Approximate values from a learned model for possibly hypothetical materials (not first-principles results):

Co2IrSc (I-4m2) / ML-r2SCAN / FM stabilisation energy against the most favourable competing order: 33 meV per magnetic atom
Bi3Sb9S8 (Amm2) / ML-r2SCAN+rVV10 / calculated density: 6.0 g/cc
Ni4Tc2Cu4Sc6Hf (I-4m2) / ML-r2SCAN / absorptance averaged over the solar spectrum in the opaque limit: 42 %
Ru6Rh2Ba (Immm) / ML-r2SCAN / r.m.s. Fermi speed: 3.3 ×10⁵ m/s
Ir2Al4U3O18 (P-31m) / ML-r2SCAN / estimated minimum direct band gap: 0.6 eV
Ag6Ni3Al9Ti3Hf6Tb (Amm2) / ML-r2SCAN / C66: 90 GPa
Rb4InU3O12 (I4/mmm) / ML-r2SCAN+U / θ_Debye: 377 K
W3Fe2V4Zr9 (Cmmm) / ML-r2SCAN / unscreened free-carrier plasma energy ħω_p: 2.8 eV
Sb5As2Ba8 (P-3m1) / ML-r2SCAN+rVV10 / cohesive energy: 3.8 eV per atom
BaNdCoO4 (No. 19), antisite Co on the Nd sublattice, at the defect's most favorable μ limit / ML-r2SCAN with HSE06 band edges (remark: further charges may be stable) / charge-state 0 formation energy (EF at the VB maximum): 2.1 eV
Pd2CdNaCsCl8 (C2/m) / ML-r2SCAN + spin-orbit coupling / spin splitting ΔEVB: 0.0 meV
Ga2AuScSe4 (I-4) / ML-r2SCAN shifted to the HSE06 gap / estimated absorption threshold measured from the band-gap energy: 0.16 eV